Approximate values from a learned model (not simulated directly).

Task: estimate the ML-r²SCAN result for Y3ZrTa8Mo4 (Immm).
Answer: shear modulus 51 GPa

Task: estimate the ML-r2SCAN+rVV10 result for single-layer ZrSe₃ on a Mg(0001) electrode.
Answer: work of adhesion W_adh for rigid separation 1.6 J/m²

Q: What does ML-r²SCAN give for CaRhInGe₂ (No. 119)?
A: The shear modulus is 33 GPa.

Q: What does ML-HSE give for a Sr₈ZnN₆(101̄0) slab (No. 193) (from the bulk band edges)?
A: The IP is 2.6 eV.

Q: What does ML-HSE give for Y7BiI24 (R3)?
A: The predicted band-gap energy is 3.5 eV.

Q: What does ML-r2SCAN+rVV10 with HSE06 band edges give for orthorhombic InGaN₂(010) [wurtzite (10-10)] with a cubic RhSi(100) overlayer (remark: this method failed a lab check)?
A: The n-type SBH is 0.0 eV.

Task: estimate the ML-r2SCAN+rVV10 result for a-Y₂O₃-Al₂O₃-Nb₂O₅-SrO (molar ratio 55.5:13.6:12.7:18.2) (remark: a learned potential made the glass).
Answer: elastic modulus 105 GPa

Q: What does ML-r²SCAN give for Ga₆₁Cu₃₉ amorphous alloy (remark: a learned potential made the glass)?
A: The density (d) is 7.1 g/cc.

Q: What does ML-r²SCAN give for LaPd₂Al₃ (No. 191)?
A: The predicted band-gap energy is 0.0 eV.

Task: estimate the ML-r²SCAN result for Ga7C (Fmm2) (remark: without LO-TO splitting).
Answer: highest-frequency Γ mode without LO–TO splitting 691 cm-1

Task: estimate the ML-r2SCAN+rVV10 result for single-layer PtS₂ on a PtTe electrode.
Answer: work of adhesion W_adh for rigid separation 0.3 J/m²

Q: What does ML-r2SCAN+U give for Ni₅O₉ (No. 2)?
A: The predicted band-gap energy is 0.7 eV.

Q: What does ML-HSE give for Ba₆PdAu₂ (No. 14)?
A: The predicted band-gap energy is 0.0 eV.

Q: What does ML-r²SCAN give for amorphous Si82Al18 oxynitride with 7% N (remark: a learned potential made the glass)?
A: The formation energy E_f is -2.8 eV/atom.

Q: What does ML-r2SCAN+rVV10 with HSE06 band edges give for single-layer TiS₃ on a ZrC(100) electrode (remark: this method failed a lab check)?
A: The n-type SBH is 0.2 eV.

Q: What does ML-r²SCAN give for TiN on amorphous ZrO2 (remark: a learned potential made the glass; this method failed a lab check)?
A: The effective workfunction Φ_eff is 3.6 eV.

Task: estimate the ML-r²SCAN result for Ba2TaNbNO5 (R3m).
Answer: free-carrier plasma frequency 3.4 eV

Task: estimate the ML-HSE result for a Na₃HoF₆(100) slab (No. 14) (from the bulk band edges) (remark: 4f levels left out).
Answer: IP 9.6 eV

Q: What does ML-r²SCAN give for Li₂BaPbSn (No. 129)?
A: The E_form is -0.5 eV/atom.

Q: What does ML-r2SCAN with HSE06 band edges give for InBi on top of diamond(001) (remark: this method failed a lab check)?
A: The n-type SBH is 4.5 eV.

Q: What does ML-r2SCAN+rVV10 give for a Rb₃YbY₂Se₆(202̄5) slab (No. 187)?
A: The work function is 4.2 eV.

Task: estimate the ML-r²SCAN result for Zr₄PdIr (No. 15).
Answer: predicted band-gap energy 0.0 eV

Q: What does ML-r²SCAN give for Ra₆Sr₂AlCoO₁₂ (No. 2)?
A: The electronic part of the relative permittivity (ε_el) is 5.0.

Q: What does ML-r²SCAN give for K₆Y₈O₁₂(O₂)₃ (No. 2)?
A: The electronic part of the relative permittivity (ε_el) is 3.1.